A fitted model's guesses for known or invented materials (not first-principles results):

At the ML-r²SCAN+rVV10 with HSE06 band edges level, Fd-3m LaRh2(110) on P3121 Te(10-10), fit 2 (remark: this method failed a lab check) shows a Schottky barrier Φn of 0.4 eV.
At the ML-r²SCAN+rVV10 with HSE06 band edges level, CuS2(100) [Pa-3] deposited on TbVO4(110) [I4_1/amd] (remark: this method failed a lab check; 4f levels left out) shows a Schottky barrier Φn of 1.1 eV.